These calculated values have been blurred a little, so none is exact.

Density functional theory with approximate r²SCAN puts the energy barrier for three-dimensional migration for Mg migration by the vacancy mechanism in Ni (Fm-3m, fcc, on Ni's site, paired with a vacancy of Ni) at about 1.36 eV.
The approximate HSE functional places the energy barrier for three-dimensional migration for nitrogen hopping between interstitial positions in gallium phosphide (GaP) (neutral, unpaired electrons: 1) at about 1.3 eV.
Next is Be migration by the vacancy mechanism in In2O3 (Ia-3, bixbyite, on In's site, paired with a vacancy of In, charge -4) (remark: The guest and the vacancy have formal charges of one sign, so they may repel, and be kept together only by the definition), where approximate r²SCAN puts the energy barrier for three-dimensional migration at about 2.32 eV.
In the case of ruthenium-vacancy-assisted migration of ruthenium-site silicon in ruthenium (Ru), the energy barrier for three-dimensional migration from approximate r²SCAN is 1.9 eV.
Going by approximate r²SCAN, the energy barrier for three-dimensional migration for P migration by the interstitial mechanism in LaAlO3 (R-3c, rhombohedral, charge +5) (remark: r2SCAN's barrier changed by +0.54 eV from the smaller supercell to the larger, so it may not be converged in the cell's size) should be about 1.57 eV.
For platinum hopping between interstitial positions in 4H-silicon carbide (P6₃mc, #186, neutral), the energy barrier for migration within the (0 0 1) plane at the approximate HSE level of theory is about 0.75 eV.
The approximate r²SCAN result for the E_mig along [0 0 1] of silver hopping between interstitial positions in α-quartz silica (P3₂21, #154, +1 charge state) is about 0.20 eV.
With approximate HSE, the energy barrier for three-dimensional migration for nitrogen hopping between interstitial positions in indium phosphide (InP) (+1 charge state, unpaired electrons: 2) (remark: If the spin changes on the way, to 0 unpaired electrons, the barrier in r2SCAN could be as low as 1.08 eV; If the spin changes on the way, to 0 unpaired electrons, the barrier in HSE06 could be as low as 1.18 eV) is about 1.6 eV.
